Estimates, from a fitted model

Columns: ML-estimated fundamental band gap [eV]; ML-estimated Debye characteristic temperature [K]; ML-estimated formation enthalpy [eV per atom]
KBGeS₄ 3.30 247 -0.81
Nd₁.₈La₀.₂O₃ 4.94 368 -3.73
Ir₀.₆₄₃₂Ru₀.₀₂₆₈S₂ 1.44 365 -0.47
EuAg2SnSe4 1.53 158 -0.80
K₂LiScI₆ 2.91 135 -1.54
K₀.₀₆Cu₁.₇₄S 1.71 265 -0.29
KYTe₂ 2.44 200 -1.61
Ge₀.₅₅Sn₀.₄₅Sb₂Te₄ 0.38 173 -0.18
LaCoS₃ 0.58 317 -1.50
Ca₂ZnSn₀.₀₂Ge₁.₉₈S₇ 3.08 299 -1.20
SrNa₂SiTe₄ 1.89 166 -0.98
Cs₂Sn₃(BiS₅)₂ 1.83 191 -0.68
La2NbCaTe6 0.19 192 -1.36
NdSi₃N₅ 4.24 666 -1.44
Sb₇.₉₂As₀.₀₈Se₉ 0.80 191 -0.24
V₃YbS₆ 0.37 359 -1.38